Machine-learning estimates, not calculations

compound	theory	remark	result
I-4 Ni3P(110) on Fm-3m Pt(100)	ML-predicted r2SCAN+rVV10	-	work of separation (WoS) 3.5 J/m^2
orthorhombic YSi(111)/distorted antiperovskite Ca$_{3}$AsN(100) junction	ML-predicted r2SCAN+rVV10	this method failed a lab check: work of separation	work of separation (WoS) 0.91 J/m^2
hexagonal Ti$_{3}$Se$_{4}$(10$\bar{1}$0)/rhombohedral RbDyS$_{2}$(0001) junction	ML-predicted r2SCAN+rVV10	this method failed a lab check: work of separation	work of separation (WoS) 0.65 J/m^2
orthorhombic Rh$_{2}$S$_{3}$(010)/cubic CdSe(110) junction	ML-predicted r2SCAN+rVV10	-	work of separation (WoS) 0.89 J/m^2
Sr(001) on Zr-ended Zr2SnC(0001) (211 MAX structure)	ML-predicted r2SCAN+rVV10	this method has passed no lab check, and failed one on pairs that react	interfacial cleavage energy 1.56 J/m^2
cubic BaSnO$_{3}$(110)/tetragonal AcOCl(001) junction	ML-predicted r2SCAN+rVV10	-	work of separation (WoS) 1.25 J/m^2
orthorhombic AuSn$_{4}$(001)/hexagonal MnTe(10$\bar{1}$0) junction	ML-predicted r2SCAN+rVV10	this method failed a lab check: work of separation	work of separation (WoS) 0.7 J/m^2